README: all listed values are machine-learned estimates of what the stated method would give and should not be cited as calculations or measurements. Some random noise has been added.

At the ML-predicted r2SCAN level, the segregation energy per dopant atom for interstitial Mn at the interface that Si(111) forms with TiCu2Al (remark: an idealized interface) is -2.41 eV.
The ML-predicted r2SCAN value of the bulk-to-interface transfer energy (dopant energy at the best interface site minus that in the semiconductor) for substitutional Zn located at the Si(001)/TiCu (relaxed from COD 1524654) boundary (remark: an idealized interface) is -2.10 eV.
Within the ML-predicted r2SCAN approximation, the dopant segregation energy (positive if the dopant prefers the semiconductor interior to every interface site) for an interstitial B atom located at the Si(001)/HfB2 boundary (remark: an idealized interface) takes the value -4.2 eV.
The predicted interface segregation energy (referenced to the dopant inside the semiconductor, negative if the best interface site attracts it) for a single Hf interstitial at the ZrMo2/Si(111) interface (remark: an idealized interface), using ML-predicted r2SCAN, is -2.86 eV.
Within the ML-predicted r2SCAN approximation, the segregation energy (dopant energy at the best interface site minus that inside the semiconductor) for N at an interstitial site placed at the Lu3Si5-on-Ge(001) interface (remark: an idealized interface) takes the value -2.7 eV.
The interfacial segregation energy (energy at the preferred interface site, taking the semiconductor interior as zero) that ML-predicted r2SCAN assigns to Sb at a site normally held by Ge sitting between the C49-TiSi2 film and the Ge(110) surface (remark: an idealized interface) is about -1.4 eV.
Applied to an extra C atom between lattice sites at the buried interface of Rh2Si-covered Si(110) (remark: an idealized interface), ML-predicted r2SCAN gives the interfacial dopant segregation energy as about -1.4 eV.
Turning to S substituting for Si at the plane of contact between CoSi and Si(110) (remark: an idealized interface), the ML-predicted r2SCAN solute segregation energy (energy with the dopant at its preferred interface site less that with it in the semiconductor) amounts to -2.9 eV.
If you need the interface segregation energy for an extra N atom between lattice sites at the buried interface of amorphous HfTiO4-covered Si(001) (remark: an idealized interface; a learned potential made the glass), ML-predicted r2SCAN gives -1.5 eV.
